These calculated values have been blurred a little, so none is exact

When the Nb_Hf-O_i pair in monoclinic HfO2 is calculated with approximate HSE06 (remark: Nb_Hf–O_i(+1) is lower with its parts further apart), the stabilization energy of the pair in Nb_Hf(+1) + O_i(0) → Nb_Hf–O_i(+1) is 0.14 eV. We ran approximate HSE06 on the Li_Ga-S_N complex in wurtzite GaN and found that its pair binding energy (Li_Ga(0) + S_N(+1) → Li_Ga–S_N(+1)) is 0.95 eV. When Se on the Si sublattice paired with an extra O atom between lattice sites at nearest-neighbour distance in c-Si is calculated with approximate HSE06, the +2/+1 transition level relative to the CBM (downward) is -0.25 eV.